Estimates, from a fitted model

# ML-estimated Debye characteristic temperature [K]
LuSi2Pd5, 280
AlBF, 610
ErHfSb, 220
Nb₈.₄₆Ni₄.₅₄, 360
SrTi₄Cd₂P₂Rh₂, 320
Co₃Ru₃Cl₄O₂₃, 280
BaCu₁.₉₄Ag₀.₀₆SnS₂Se₂, 240
Pd8Cl21, 180
Ce3Mg4Pd3, 210
CdCo₃C, 420
NiGe₂Sb₃ [#216], 260
Au0.7Pd0.3, 200
LuMn2, 290
LiEu₂GaSi₂, 290
TaB2Pt2, 270
Ti₃CoN₂, 630